Surrogate-model predictions

At the ML-r²SCAN+rVV10 level, the Ti(0001)–baddeleyite-type HfO2(001) interface (remark: this method failed a lab check: a work of adhesion's change between two substrates) shows an ideal work of separation (W_sep) of 3.02 J/m².

At the ML-r²SCAN+rVV10 level, a tetragonal MoO2(101)/trigonal GeO2(10-10) junction (remark: this method failed a lab check: work of separation) shows a separation work of 3.27 J/m².

According to ML-r²SCAN+rVV10, an Au(111)/Mo5Ge3(110) junction has a separation work of 2.92 J/m².

At the ML-r²SCAN+rVV10 level, a Fe(100)/ScRh3(111) junction shows a separation work of 4.05 J/m².

At the ML-r²SCAN+rVV10 level, a NbC(100)/Ir3Ge7(100) junction shows a separation work of 1.57 J/m².

At the ML-r²SCAN+rVV10 level, an YB2(11-20)/TaN(10-11) (P-6m2) junction shows a separation work of 4.19 J/m².

At the ML-r²SCAN+rVV10 level, a NdSb(100)/ZnTe(100) junction (remark: this method failed a lab check: work of separation) shows a separation work of 0.92 J/m².

According to ML-r²SCAN+rVV10, a NiAs(10-10)/CoAl(110) junction has a separation work of 2.34 J/m².

At the ML-r²SCAN+rVV10 level, a TaS2(0001)/RbLuO2(10-14) junction (remark: this method failed a lab check: work of separation) shows a separation work of 0.68 J/m².

According to ML-r²SCAN+rVV10, Cmce Bi2TeO6(010) on I41/a AgTcO4(001) has a separation work of 0.84 J/m².

At the ML-r²SCAN+rVV10 level, Pm-3m ScPt3(111) on Fm-3m Al(100) shows a separation work of 3.92 J/m².

According to ML-r²SCAN+rVV10, a Li(110)/SrPd2(110) junction has a separation work of 2.04 J/m².

At the ML-r²SCAN+rVV10 level, P42/mnm CoF2(101) on Fm-3m CrN(100) shows a separation work of 1.69 J/m².

According to ML-r²SCAN+rVV10, a Ni2B(101)/Bi2OS2(001) junction (remark: this method failed a lab check: work of separation) has a separation work of 1.36 J/m².

At the ML-r²SCAN+rVV10 level, a ZrC(100)/AuSn4(110) junction shows a separation work of 1.8 J/m².

According to ML-r²SCAN+rVV10, P63/mmc Ru(10-10) on Pnma BiCuS2(001) (remark: this method failed a lab check: work of separation) has a separation work of 2.33 J/m².

At the ML-r²SCAN+rVV10 level, a Co2MnSn(111)/Cr2AlC(0001) junction shows a separation work of 5.19 J/m².

At the ML-r²SCAN+rVV10 level, a BaF2(110)/BiInO3(010) junction shows a separation work of 0.76 J/m².

At the ML-r²SCAN+rVV10 level, P-3m1 SiTe2(0001) on Pm-3m YPd3(111) shows a separation work of 1.79 J/m².

According to ML-r²SCAN+rVV10, a Co3O4(100)/orthorhombic BaTiO3(100) junction has a separation work of 2.36 J/m².

At the ML-r²SCAN+rVV10 level, a LuPd(110)/TiSi2(111) (Fddd) junction shows a separation work of 2.8 J/m².

At the ML-r²SCAN+rVV10 level, a HfGeO4(001)/BaSiF6(10-10) junction shows a separation work of 0.52 J/m².

At the ML-r²SCAN+rVV10 level, a ZnSb2O6(100)/CdO(100) junction shows a separation work of 0.83 J/m².

According to ML-r²SCAN+rVV10, a Pa(101)/WSe2(0001) junction (remark: this method failed a lab check: work of separation) has a separation work of 1.27 J/m².